Surrogate-model predictions

According to ML-estimated r2SCAN+rVV10, trigonal Co₂AlSi₂(0001)/4H-CdBr₂(0001) (remark: this method failed a lab check: work of separation) has a work of separation of 0.26 J/m².